Formula, Symmetry, Method, Mean electron mass [m_e]
GeZr2O7, P2_1, ML-r²SCAN+rVV10, 4.0
Cs3Hg2F7, I4/mmm, ML-r²SCAN+U, 0.55
BaHfF6 (barium hexafluorohafnate), P2_1/c, ML-DFT-r2SCAN, 1.37
NH4VP2O7, P2_1/c, ML-r²SCAN+U, 14.1
BaCuAs2O7, P2_1/c, ML-DFT-r2SCAN, 26.4
Ba2Te2RuRhO12, Cmc2_1, ML-DFT-r2SCAN, 9.8
Rb2HPS4·2H2O, P2_1/c, ML-DFT-r2SCAN, 1.16
Sr2ZrVMo2O12, P-31c, ML-DFT-r2SCAN, 8.1
Rb4Pu6TeWO24, C2/m, ML-DFT-r2SCAN, 5.0
KAg2YCl6, R3, ML-r²SCAN+rVV10, 0.46
Sb4H11ClSi, P-6, ML-r²SCAN+rVV10, 0.80
BaCaNiF7, P2_1/c, ML-r²SCAN+U, 20.6
ordered Cs2Mg0.5Hg0.5Zr2Se6, C2/m, ML-r²SCAN+rVV10, 0.91
NiBr2, R-3m, ML-r²SCAN+U+rVV10, 3.8
P24H22N8O8Cd, P-1, ML-r²SCAN+rVV10, 5.4
CsPaO3, Pm-3m, ML-DFT-r2SCAN, 12.3